Task: estimate the ML-HSE06 result for Re3Te3W2Se7 (space group F-43m).
Answer: high-frequency dielectric constant ε_∞ 12.0

Q: What does ML-HSE06 give for FeLaO3 (space group Pc)?
A: The high-frequency dielectric constant ε_∞ is 5.25.

Q: What does ML-r²SCAN give for MoBrSe (space group P63mc)?
A: The r2SCAN electronic dielectric constant is 8.6.

Q: What does ML-HSE06 give for O6Pb2SnZr (space group I4mm)?
A: The high-frequency dielectric constant ε_∞ is 5.21.

Q: What does ML-r²SCAN give for AgScS2 (space group P-3m1)?
A: The high-frequency dielectric constant ε_∞ is 8.8.

Task: estimate the ML-r²SCAN result for Ba4S3Sc2Se5 (space group R32).
Answer: high-frequency dielectric constant ε_∞ 5.80

Q: What does ML-r²SCAN give for Li6Na6SSeTe4 (space group I4/mmm)?
A: The r2SCAN electronic dielectric constant is 4.50.

Q: What does ML-HSE06 give for Ba3O6Se (space group P-1)?
A: The high-frequency dielectric constant ε_∞ is 3.54.

Task: estimate the ML-r²SCAN result for Ca3F2O12Ta4 (space group R-3m).
Answer: r2SCAN electronic dielectric constant 4.12

Task: estimate the ML-r²SCAN result for MoNb2O12Ra4 (space group R3m).
Answer: high-frequency dielectric constant ε_∞ 4.64

Q: What does ML-HSE06 give for O12RbScSrV4 (space group P4/mmm)?
A: The high-frequency dielectric constant ε_∞ is 4.23.

Task: estimate the ML-HSE06 result for HfO12Si2Sn2Zr (space group P-1).
Answer: high-frequency dielectric constant ε_∞ 3.65

Task: estimate the ML-r²SCAN result for CoO6Pd2Zr (space group P-1).
Answer: r2SCAN electronic dielectric constant 10.4

Q: What does ML-r²SCAN and r²SCAN+rVV10 give for inverse spinel In2MgS4 (space group Imma)?
A: The high-frequency dielectric constant ε_∞ is 6.07.

Q: What does ML-r²SCAN+U and PBEsol+U give for O3PbZr (space group I4/m)?
A: The high-frequency dielectric constant ε_∞ is 4.82.

Task: estimate the ML-HSE06 result for Ba7Br4H4MgO4 (space group P21).
Answer: high-frequency dielectric constant ε_∞ 3.41